Estimated by a model fitted to DFT

Q: What does ML-predicted HSE06 give for the nearest-neighbour pair of the O_i defect and one Ca atom in place of a host Si atom in α-quartz SiO2?
A: The stabilization energy of the pair in Ca_Si(+1) + O_i(+1) → Ca_Si–O_i(+2) is 2.6 eV.

Q: What does surrogate HSE06 give for an extra C atom between lattice sites and the O vacancy side by side in monoclinic ZrO2 (space group P21/c)?
A: The neutral complex dissociation energy is 3.68 eV.

Q: What does surrogate HSE06 give for Mo on Ga's site next to Sr on Ga's site in wurtzite GaN?
A: The energy lowering upon pairing, Mo_Ga(0) + Sr_Ga(-1) → Mo_Ga–Sr_Ga(-1) is 0.2 eV.

Task: estimate the ML-predicted HSE06 result for Re at a site normally held by Hf next to the B_Hf substitutional defect in monoclinic HfO2.
Answer: charge-conserving binding energy for B_Hf(-2) + Re_Hf(-2) → B_Hf–Re_Hf(-4) -0.08 eV

Q: What does ML-HSE06 give for the nearest-neighbour configuration of P on the Ti sublattice and F on the O sublattice in rutile (TiO2)?
A: The binding energy when E_F lies at mid-gap is 0.12 eV.

Q: What does estimated HSE06 give for the K_i defect as a nearest neighbour of the Al vacancy in rhombohedral LaAlO3 (space group R-3c)?
A: The fixed-charge binding energy (q = +1) is 1.56 eV.

Task: estimate the surrogate HSE06 result for a F_i interstitial next to a nickel interstitial in sinoite (Si2N2O).
Answer: binding energy (positive if they attract) (F_i(0) + Ni_i(+1) → F_i–Ni_i(+1)) 1.48 eV

Task: estimate the surrogate HSE06 result for a nearest-neighbor pair of a Sn atom occupying an Al site and a P atom occupying an Al site in wurtzite AlN.
Answer: energy gain upon P_Al(-2) + Sn_Al(-1) → P_Al–Sn_Al(-3) 0.54 eV

Task: estimate the estimated HSE06 result for the Br_N-Mg_B pair in bulk hexagonal BN.
Answer: binding energy of the complex formed via Br_N(0) + Mg_B(-1) → Br_N–Mg_B(-1) 1.2 eV

Task: estimate the ML-HSE06 result for the first-neighbour pair formed by La on the Hf sublattice and one Ca atom in place of a host Zr atom in HfZrO4 (space group Pc) (an ordered alloy).
Answer: equilibrium binding energy at mid-gap -0.21 eV

Q: What does ML-estimated HSE06 give for the Si_Zn-Ta_Zn complex in zinc-blende ZnTe?
A: The reaction energy gain for Si_Zn(0) + Ta_Zn(-1) → Si_Zn–Ta_Zn(-1) is 0.43 eV.

Task: estimate the ML-HSE06 result for C occupying one Sr site with one Mg atom in place of a host Sr atom as its nearest neighbour in tetragonal SrTiO3.
Answer: charge-neutral pair binding energy 0.24 eV

Q: What does ML-HSE06 give for a C atom at an interstitial site beside Al at a Mo site in bulk 2H-MoS2?
A: The complex binding energy for total charge -1 is 2.87 eV.

Task: estimate the ML-estimated HSE06 result for Cu on Ge's site next to I on O's site in quartz-type GeO2.
Answer: binding energy (positive if they attract) (between neutral defects) 6.48 eV

Task: estimate the ML-estimated HSE06 result for Si on C's site next to interstitial C in diamond.
Answer: binding energy (positive if they attract) (Si_C(0) + C_i(-1) → Si_C–C_i(-1)) 2.11 eV

Q: What does estimated HSE06 give for a nearest-neighbor pair of substitutional Si on the In sublattice and substitutional Cd on the In sublattice in InGaZnO4 (space group P2/m) (an ordered alloy)?
A: The complex binding energy with E_F at mid-gap is 0.52 eV.

Task: estimate the estimated HSE06 result for a nearest-neighbor pair of an extra, interstitial Be atom and Si on the Al site in α-Al2O3 (space group R-3c).
Answer: binding energy (positive if they attract) (Fermi level at mid-gap) -0.74 eV

Task: estimate the estimated HSE06 result for the Be_Ga-Sr_Ga pair in β-Ga2O3.
Answer: binding energy (Fermi level at the host's own trapped hole's level) 1.08 eV

Task: estimate the ML-predicted HSE06 result for one Ni atom in an interstitial position directly beside the Mo-on-Al substitution in zinc-blende AlAs.
Answer: binding energy at E_F = the conduction band's bottom 0.44 eV

Q: What does ML-estimated HSE06 give for the Mo-on-Zn substitution with Te on the Se sublattice as its nearest neighbour in zinc-blende ZnSe (space group F-43m)?
A: The fixed-charge binding energy for Mo_Zn(-1) + Te_Se(0) → Mo_Zn–Te_Se(-1) is 0.34 eV.

Q: What does surrogate HSE06 give for one Ge atom in place of a host In atom directly beside Ge occupying one In site in bixbyite In2O3?
A: The Fermi-level-dependent binding energy at the host's own trapped hole's level is -0.3 eV.

Q: What does estimated HSE06 give for a K atom at an interstitial site beside Mg at a Si site in 4H-SiC?
A: The complex binding energy with E_F at the conduction band's bottom is 1.4 eV.

Q: What does estimated HSE06 give for a pair made of tin replacing silicon and an interstitial vanadium atom in zinc-blende Si₀.₅Ge₀.₅ (an ordered alloy)?
A: The binding energy (positive if they attract) (Sn_Si(0) + vanadium_i(+1) → Sn_Si–vanadium_i(+1)) is 0.18 eV.

Q: What does estimated HSE06 give for the Ca_Be-Ca_Be complex in bromellite (BeO)?
A: The stabilization energy of the pair in Ca_Be(+1) + Ca_Be(+1) → Ca_Be–Ca_Be(+2) is 0.12 eV.

Q: What does surrogate HSE give for interstitial Cr next to interstitial vanadium (V, which isn't a vacancy) in diamond cubic Si (space group Fd-3m)?
A: The binding energy for neutral defects (positive if bound) is 1.11 eV.

Q: What does surrogate HSE06 give for the F_O-Lu_Zn pair in wurtzite ZnO?
A: The binding energy for F_O(+1) + Lu_Zn(+1) → F_O–Lu_Zn(+2) is -0.59 eV.

Q: What does ML-estimated HSE06 give for one Se atom in place of a host O atom and a single Ga atom replacing Sn side by side in rutile SnO2 (space group P42/mnm)?
A: The binding energy with the Fermi level at the conduction band's bottom is 0.47 eV.

Q: What does ML-estimated HSE06 give for a complex of carbon on the germanium site and palladium on the germanium site in diamond-cubic Ge (space group Fd-3m)?
A: The binding energy (positive if they attract) (C_Ge(0) + Pd_Ge(0) → C_Ge–Pd_Ge(0)) is 0.46 eV.

Task: estimate the estimated HSE06 result for the Sb_Ga-V_As pair in zinc-blende GaAs (space group F-43m).
Answer: binding energy of the +1 complex 1.49 eV